Surrogate-model predictions

formula, symmetry, system, method, remark, result
monoclinic zirconium(IV) oxide, -, Mg-for-Zr substitution neighboring a Nb-for-Zr substitution, ML-predicted HSE06, -, binding energy for neutral pair from neutral constituents (positive means attraction) 2.46 eV
wurtzite aluminium nitride, -, O-for-N substitution neighboring a Te-for-N substitution, ML-HSE06, -, binding energy for neutral pair from neutral constituents (positive means attraction) 1.87 eV
cubic red copper oxide, Pn-3m, Be-for-Cu substitution neighboring a Re-for-Cu substitution, ML-predicted HSE06, shallow levels aren't counted, transition level ε(2+/+) measured from the VBM 0.84 eV
cubic zinc monosulfide, -, N-for-S substitution neighboring a P-for-S substitution, ML-estimated HSE06, -, binding energy for (N_S-P_S)× formed from N_S′ + P_S• (positive means attraction) 1.1 eV
rutile tin(IV) oxide, -, C-for-O substitution neighboring an interstitial F atom, surrogate HSE06, -, binding energy for neutral pair from neutral constituents (positive means attraction) 2.98 eV
monoclinic HfO2, P21/c, I on O's site next to Si on Hf's site, surrogate HSE06, -, binding energy for (I_O-Si_Hf)••• formed from I_O••• + Si_Hf× (positive means attraction) 2.36 eV
antiferrodistortive strontium titanium trioxide, -, Mg-for-Ti substitution neighboring an Y-for-Sr substitution, ML-predicted HSE06, -, binding energy for E_F = E_v + E_g/2 (positive means attraction) -0.01 eV
gallium(III) antimonide-I, -, interstitial Co atom neighboring an interstitial Mn atom, surrogate HSE06, -, binding energy for (Co_i-Mn_i)•• formed from Co_i• + Mn_i• (positive means attraction) 0.08 eV
diamond cubic elemental silicon, Fd-3m, substitutional Pd dopant neighboring an interstitial Ni atom, estimated HSE06, -, binding energy for neutral pair from neutral constituents (positive means attraction) 0.5 eV
2H-moly disulfide, -, Be-for-Mo substitution neighboring an interstitial Cu atom, estimated HSE06, shallow levels aren't counted, transition level ε(-/2-) measured from the VBM 0.62 eV
zinc-blende CdTe, F-43m, As on Cd's site next to F on Te's site, ML-predicted HSE06, -, binding energy for (As_Cd-F_Te)•• formed from As_Cd• + F_Te• (positive means attraction) 0.35 eV
hexagonal gallium mononitride, -, As-for-Ga substitution neighboring a native Ga interstitial, surrogate HSE06, shallow levels aren't counted, transition level ε(+/0) measured from the VBM 2.98 eV
α-quartz SiO2, P3221, Hf on Si's site next to K on Si's site, surrogate HSE06, -, "binding energy for n-type limit, E_F = E_c (positive means attraction) 0.21 eV"
cubic carbon, Fd-3m, "interstitial Hf (Hf_i) diffusion, diamond-cubic, 4+ charge state", ML-predicted HSE06, -, migration barrier 2.62 eV
4H-carborundum, P6_3mc, F-for-C substitution neighboring a Mg-for-Si substitution, surrogate HSE06, shallow levels aren't counted, transition level ε(0/-) measured down from the CBM 1.26 eV
rutile titanium(IV) oxide, P4_2/mnm, Zn-for-Ti substitution neighboring a missing Ti atom, ML-estimated HSE06, shallow levels aren't counted, transition level ε(0/2-) measured from the VBM 0.81 eV
α-aluminum(III) oxide, -, Ca-for-Al substitution neighboring an interstitial Mn atom, ML-predicted HSE06, -, "binding energy for p-type limit, E_F = E_v (positive means attraction) 0.28 eV"
cubic BAs, F-43m, W on B's site next to interstitial O, ML-predicted HSE06, -, binding energy for (W_B-O_i)• formed from W_B• + O_i× (positive means attraction) 0.46 eV
cubic germanium, Fd-3m, "interstitial Sb (Sb_i) diffusion, diamond-cubic, neutral charge state", ML-predicted r2SCAN, -, migration barrier 0.71 eV
A-lanthanum sesquioxide, -, Cl-for-O substitution neighboring a Nb-for-La substitution, ML-estimated HSE06, shallow levels aren't counted, transition level ε(2+/+) measured down from the CBM 1.64 eV
InGaZnO4, P2/m, "N on O's site next to Re on Zn's site, an ordered alloy", ML-estimated HSE06, -, "binding energy for p-type limit, E_F = E_v (positive means attraction) -3.21 eV"
h-boron nitride, P6_3/mmc, B-on-N antisite defect neighboring a Zr-for-B substitution, estimated HSE06, -, binding energy for (B_N-Zr_B)× formed from B_N′ + Zr_B• (positive means attraction) 2.19 eV
β-gallium sesquioxide, C2/m, C-for-Ga substitution neighboring an interstitial N atom, surrogate HSE06, -, binding energy for E_F = E_v + E_g/2 (positive means attraction) 1.36 eV
zircon-type hafnium(IV) silicate, -, Zn-for-Si substitution neighboring an interstitial F atom, ML-HSE06, -, binding energy for (Zn_Si-F_i)′′′ formed from Zn_Si′′ + F_i′ (positive means attraction) -0.56 eV
cubic zinc monoselenide, F-43m, "migration of the Ge_Zn–V_Zn pair, zinc-blende, neutral charge state", ML-predicted r2SCAN, -, migration barrier 1.72 eV
cubic yttrium sesquioxide, -, Al-for-Y substitution neighboring a W-for-Y substitution, ML-estimated HSE06, shallow levels aren't counted, transition level ε(0/-) measured from the VBM 4.99 eV
zinc-blende GaAs, F-43m, P on As's site next to interstitial Na, ML-estimated HSE06, -, binding energy for E_F = E_v + E_g/2 (positive means attraction) -0.04 eV
tetragonal tin(II) oxide, P4/nmm, "interstitial Ti (Ti_i) diffusion, tetragonal, 4+ charge state", estimated r2SCAN, -, migration barrier 1.05 eV
zinc-blende indium monophosphide, -, C-for-P substitution neighboring a Fe-for-In substitution, ML-estimated HSE06, shallow levels aren't counted, transition level ε(-/2-) measured from the VBM 1.22 eV
hexagonal beryllium monoxide, P6_3mc, "interstitial Te (Te_i) diffusion, wurtzite, 2+ charge state", surrogate r2SCAN, -, migration barrier 1.59 eV
hexagonal zinc monoxide, P6_3mc, "interstitial In (In_i) diffusion, wurtzite, 3+ charge state", ML-estimated r2SCAN, -, migration barrier 1.12 eV